Neural-network predictions for real and hypothetical materials.

According to ML-r2SCAN+rVV10 shifted to the HSE06 gap, triclinic Tl13H18Cl2O3Sn (No. 2) has a predicted onset–gap separation (E_onset − E_gap) of 0.248 eV.
At the ML-r2SCAN+rVV10 and r2SCAN level, monoclinic ZnBAlTe3Se (No. 4) shows a polaron-renormalized electron effective mass of 0.44 m_e.